ML estimates for possibly hypothetical materials (not first-principles results)

ML-DFT (r2SCAN) predicts that the interchange of one Rb atom and one Nb atom in RbNbS5 (space group P2_1/c) (charge: 0) has a defect formation energy E_form of a closely spaced antisite pair of 3.63 eV.
ML-DFT (r2SCAN) predicts that the interchange of one Co atom and one Ge atom in Ge2CoS4 (space group Fd-3m) (charge: 0) has a defect formation energy E_form of a closely spaced antisite pair of 0.83 eV.
ML-DFT (r2SCAN) predicts that the interchange of one Ag atom and one Zn atom in Ba2AgZn3Al4 (space group P-4m2) (charge: 0) has a defect formation energy E_form of a closely spaced antisite pair of -0.22 eV.
ML-DFT (r2SCAN) gives the interchange of one P atom and one Ba atom in BaNiP (space group P2_1/c) (charge: 0) a defect formation energy E_form of a closely spaced antisite pair of 5.43 eV.
ML-DFT (r2SCAN) gives the interchange of one Cu atom and one Mg atom in Cu2MgSnS4 (copper magnesium tin sulfide) (space group I-42m) (charge: 0) a defect formation energy E_form of a closely spaced antisite pair of 0.19 eV.
ML-DFT (r2SCAN) gives N and Ir on each other's sites in YIr3N4 (space group P63/m) (charge: 0) a defect formation energy E_form of a closely spaced antisite pair of 4.28 eV.
ML-DFT (r2SCAN) predicts that the interchange of one Ba atom and one Mg atom in Ba2MgPd2 (space group Immm) (charge: 0) has a defect formation energy E_form of a closely spaced antisite pair of 1.38 eV.
ML-DFT (r2SCAN) gives the interchange of one Ba atom and one Ta atom in Ba2Ta2O7 (space group Cmcm) (charge: 0) a defect formation energy E_form of a closely spaced antisite pair of 5.03 eV.
ML-DFT (r2SCAN) gives the interchange of one Ga atom and one Ca atom in CaGa2O4 (calcium gallate) (space group P2_1/m) (charge: 0) a defect formation energy E_form of a closely spaced antisite pair of 3.69 eV.
ML-DFT (r2SCAN) gives the interchange of one Ag atom and one Mg atom in BaAg5Mg (space group Pnma) (charge: 0) a defect formation energy E_form of a closely spaced antisite pair of 0.26 eV.
ML-DFT (r2SCAN) gives the interchange of one Zn atom and one Pt atom in Pt2ZnAl2 (space group P4/mbm) (charge: 0) a defect formation energy E_form of a closely spaced antisite pair of 1.32 eV.
ML-DFT (r2SCAN) gives the interchange of one Ba atom and one W atom in Ba3WN4 (space group Pbca) (charge: 0) a defect formation energy E_form of a closely spaced antisite pair of 5.36 eV.
ML-r2SCAN+rVV10 gives the interchange of one Pb atom and one S atom in PbS2 (lead(IV) sulfide) (space group I4/mcm) (charge: 0) a defect formation energy E_form of a closely spaced antisite pair of 2.80 eV.
ML-DFT (r2SCAN) gives the interchange of one Al atom and one Yb atom in Yb3AlN (space group Pm-3m) (charge: 0) a defect formation energy E_form of a closely spaced antisite pair of 3.65 eV.
ML-DFT (r2SCAN) gives the interchange of one Pd atom and one Hf atom in Hf3Pd20B6 (space group Fm-3m) (charge: 0) a defect formation energy E_form of a closely spaced antisite pair of 1.59 eV.
ML-DFT (r2SCAN) gives the interchange of one Ag atom and one Te atom in Ag2Ta3TeS6 (space group Pm) (charge: 0) a defect formation energy E_form of a closely spaced antisite pair of 1.74 eV.
ML-DFT (r2SCAN) predicts that the interchange of one Os atom and one Co atom in OsCo3 (space group Pm-3m) (charge: 0) has a defect formation energy E_form of a closely spaced antisite pair of 0.20 eV.
ML-DFT (r2SCAN) predicts that Bi and Zr on each other's sites in ZrRuBi (space group F-43m) (charge: 0) has a defect formation energy E_form of a closely spaced antisite pair of 1.01 eV.
ML-DFT (r2SCAN) gives the interchange of one Ag atom and one Ca atom in CaAgZr2F11 (space group I4_1/a) (charge: 0) a defect formation energy E_form of a closely spaced antisite pair of 0.61 eV.
ML-DFT (r2SCAN) predicts that the interchange of one Ag atom and one Ga atom in AgGa4 (space group Imma) (charge: 0) has a defect formation energy E_form of a closely spaced antisite pair of 0.02 eV.
ML-DFT (r2SCAN) gives the interchange of one Au atom and one Bi atom in Au2BiSb2 (space group R-3m) (charge: 0) a defect formation energy E_form of a closely spaced antisite pair of 0.94 eV.
ML-DFT (r2SCAN) gives the interchange of one Pt atom and one La atom in LaPtPd (space group P-6m2) (charge: 0) a defect formation energy E_form of a closely spaced antisite pair of 5.14 eV.
ML-DFT (r2SCAN) gives the interchange of one Ga atom and one Ca atom in Ca2Ga (space group Pnma) (charge: 0) a defect formation energy E_form of a closely spaced antisite pair of 2.17 eV.
ML-r2SCAN+rVV10 predicts that the interchange of one Sr atom and one Bi atom in SrBiPS (space group R3m) (charge: 0) has a defect formation energy E_form of a closely spaced antisite pair of 0.54 eV.